Surrogate-model predictions

K (100)/LaNi₂ (100) interface / ML-r2SCAN+rVV10 / ideal work of separation 0.7 J/m²
NbAu₂ (11-20)/Ge (110) interface / ML-r2SCAN+rVV10 (remark: this method failed a lab check: work of separation) / ideal work of separation 2.7 J/m²
BaTe₂ (101)/AlGaAs₂ (001) [zincblende (100)] interface / ML-r2SCAN+rVV10 / ideal work of separation 0.8 J/m²
MgCu₂ (111)/cubic GeTe (100) interface / ML-r2SCAN+rVV10 (remark: this method failed a lab check: work of separation) / ideal work of separation 1.7 J/m²
SiC₂N₄ (100)/K₂PtCl₆ (100) interface / ML-r2SCAN+rVV10 / ideal work of separation 0.8 J/m²
Ta₂AlC (0001)/monoclinic MoO₂ (010) interface / ML-r2SCAN+rVV10 / ideal work of separation 3.7 J/m²
P42/mnm RuO2(100) on Pm-3m LaCd(110) / ML-r2SCAN+rVV10 / ideal work of separation 3.7 J/m²
Ag (100)/InVO₄ (010) interface / ML-r2SCAN+rVV10 (remark: this method failed a lab check: work of separation) / ideal work of separation 0.9 J/m²
Mo₃B₂ (110)/PdCoO₂ (01-12) interface / ML-r2SCAN+rVV10 / ideal work of separation 3.8 J/m²
Hf (0001) on TiO2-terminated cubic perovskite-type SrTiO₃ (001) / ML-r2SCAN+rVV10 (remark: this method failed a lab check: a work of adhesion's change between two substrates) / ideal work of separation 2.8 J/m²
YH₂ (111)/ZnF₂ (100) interface / ML-r2SCAN+rVV10 (remark: this method failed a lab check: work of separation) / ideal work of separation 1.3 J/m²
Cd(0001) on NaF(001) (rock salt structure) / ML-r2SCAN+rVV10 (remark: this method failed a lab check: a work of adhesion's change between two substrates) / ideal work of separation 0.3 J/m²
P-3m1 Ag2F(10-10) on Pm-3m Sc3InN(110) / ML-r2SCAN+rVV10 / ideal work of separation 3.5 J/m²
Pt (100)/Pt₃Ge₂ (001) interface / ML-r2SCAN+rVV10 / ideal work of separation 3.3 J/m²
Mg (0001) on cubic perovskite-type KTaO₃ (110) / ML-r2SCAN+rVV10 (remark: this method failed a lab check: a work of adhesion's change between two substrates) / ideal work of separation 1 J/m²
ZrTe₅ (010)/PdHg (110) interface / ML-r2SCAN+rVV10 / ideal work of separation 0.7 J/m²
NiCl₂ (0001)/4H SiC (0001)A interface / ML-r2SCAN+rVV10 / ideal work of separation 0.4 J/m²
V₃S (101)/Cd (0001) interface / ML-r2SCAN+rVV10 / ideal work of separation 1.9 J/m²
Fm-3m Ca(111) on C2/c NdNbO4(22-1) / ML-r2SCAN+rVV10 (remark: this method failed a lab check: work of separation) / ideal work of separation 1.7 J/m²
Pb(111) on LiF(001) (rock salt structure) / ML-r2SCAN+rVV10 (remark: this method failed a lab check: a work of adhesion's change between two substrates) / ideal work of separation 0.3 J/m²
Co₂MnSn (100)/Ni₃Se₂ (10-11) interface / ML-r2SCAN+rVV10 / ideal work of separation 2.8 J/m²
NiTe₂ (0001)/CuAu₃ (111) interface / ML-r2SCAN+rVV10 / ideal work of separation 1.2 J/m²
Fm-3m HoTe(100) on Pm-3m TiRu(111) / ML-r2SCAN+rVV10 / ideal work of separation 2.5 J/m²
ZrPtGe (001)/TlI (111) interface / ML-r2SCAN+rVV10 (remark: this method failed a lab check: work of separation) / ideal work of separation 1 J/m²